Surrogate-model predictions

P-3m1 SrMg2Sb2(0001) deposited on Fm-3m LuN(100) by estimated r2SCAN+rVV10 => ideal work of separation 0.87 J m⁻²
Fm-3m Co2MnSn(110) deposited on Fm-3m YSe(100) by estimated r2SCAN+rVV10 => ideal work of separation 1.86 J m⁻²
Fm-3m DyH2(111) deposited on P-3m1 BaMg2Bi2(0001) by estimated r2SCAN+rVV10 (remark: this method failed a lab check: work of separation) => ideal work of separation 0.93 J m⁻²
Pn-3m Ag2O(110) deposited on P2_1/c As2S3(010) by estimated r2SCAN+rVV10 => ideal work of separation 0.92 J m⁻²
Pb(111) on Ca-ended CaTiO3(010) (orthorhombic perovskite structure) by estimated r2SCAN+rVV10 (remark: this method failed a lab check: a work of adhesion's change between two substrates) => ideal work of separation 0.45 J m⁻²
P4/mmm MnIr(112) deposited on P4/mmm TaRu(101) by estimated r2SCAN+rVV10 => ideal work of separation 4.52 J m⁻²
Fm-3m Cs2SnCl6(111) deposited on I4/mmm Ba4As2O(001) by estimated r2SCAN+rVV10 => ideal work of separation 0.77 J m⁻²
rutile-structured MgF2(110)–Li(110) interface by estimated r2SCAN+rVV10 (remark: this method failed a lab check: a work of adhesion's change between two substrates) => ideal work of separation 0.81 J m⁻²
CrB-structured TaB(101)–Pb(001) interface by estimated r2SCAN+rVV10 (remark: this method has passed no lab check, and failed one on pairs that react) => ideal work of separation 1.87 J m⁻²
P6_3/mmc Lu(0001) deposited on P4_2/mnm TiO2(100) by estimated r2SCAN+rVV10 (remark: this method failed a lab check: work of separation) => ideal work of separation 2.83 J m⁻²
Cmcm FeAl6(001) deposited on P6_3/mmc Ho(10-11) by estimated r2SCAN+rVV10 => ideal work of separation 3.02 J m⁻²
I4/mcm RbN3(112) on P63/mmc MoSe2(0001) by estimated r2SCAN+rVV10 => ideal work of separation 0.23 J m⁻²
Pm-3m YbPd(111) deposited on P4/mmm Ba2Nb5O9(001) by estimated r2SCAN+rVV10 => ideal work of separation 2.08 J m⁻²
Pnma Cr3C2(101) deposited on Pm-3m BaNbO3(100) by estimated r2SCAN+rVV10 => ideal work of separation 2.73 J m⁻²
Cmc2_1 Ge2ON2(110) deposited on P-3m1 Cs2PtC2(10-10) by estimated r2SCAN+rVV10 => ideal work of separation 1.15 J m⁻²
P4_2/mnm Ti2N(110) deposited on P-3m1 Zr5Te6(11-20) by estimated r2SCAN+rVV10 => ideal work of separation 2.48 J m⁻²
Fd-3m ZrMo2(100) deposited on P-43m Cu3VS4(100) by estimated r2SCAN+rVV10 (remark: this method failed a lab check: work of separation) => ideal work of separation 2.73 J m⁻²
I4/mmm Sr2TiO4(110) deposited on I4_1/a SrMoO4(101) by estimated r2SCAN+rVV10 => ideal work of separation 1.06 J m⁻²
Pm-3m BaNbO3(100) on Pmmn Cu3Al(001) by estimated r2SCAN+rVV10 => ideal work of separation 1.77 J m⁻²
Os(0001) on Ca-ended CaSnO3(010) (orthorhombic perovskite structure) by estimated r2SCAN+rVV10 (remark: this method failed a lab check: a work of adhesion's change between two substrates) => ideal work of separation 1.03 J m⁻²
I4/mmm TaNi2(112) deposited on P-3m1 Sb2Te(0001) by estimated r2SCAN+rVV10 => ideal work of separation 2.55 J m⁻²
P-6m2 WC(10-11) deposited on P4/nmm BiOBr(001) by estimated r2SCAN+rVV10 (remark: this method failed a lab check: work of separation) => ideal work of separation 0.91 J m⁻²
Pm-3m NbIr3(100) on I4/mmm Sr2TiO4(001) by estimated r2SCAN+rVV10 (remark: this method failed a lab check: work of separation) => ideal work of separation 2.53 J m⁻²
Fm-3m Ac(111) deposited on C2/c Cu6Sn5(100) by estimated r2SCAN+rVV10 => ideal work of separation 2.1 J m⁻²
P6_3/mmc Hf(0001) deposited on P6_3mc ZnO(0001)A by estimated r2SCAN+rVV10 (remark: this method failed a lab check: work of separation) => ideal work of separation 5.4 J m⁻²
P63/mmc C(0001) on R-3m PdCoO2(01-15) by estimated r2SCAN+rVV10 => ideal work of separation 0.78 J m⁻²
Fm-3m TiN(100) deposited on Pm-3m NdCd(110) by estimated r2SCAN+rVV10 => ideal work of separation 1.54 J m⁻²
TaN(10−10) (tungsten carbide type)–V(110) interface by estimated r2SCAN+rVV10 (remark: this method has passed no lab check, and failed one on pairs that react) => ideal work of separation 4.52 J m⁻²
I41/amd YSi2(001) on F-43m GaAs(110) by estimated r2SCAN+rVV10 (remark: this method failed a lab check: work of separation) => ideal work of separation 0.9 J m⁻²
6H SiC(0001)A on P21/m V2O5(001) by estimated r2SCAN+rVV10 => ideal work of separation 2.22 J m⁻²
Fm-3m K2Pt(110) deposited on Pca2_1 ZrO2(100) by estimated r2SCAN+rVV10 => ideal work of separation 0.97 J m⁻²
I4_1/amd Sn(101) deposited on P6_3/mmc Ti2AlN(10-10) by estimated r2SCAN+rVV10 => ideal work of separation 1.83 J m⁻²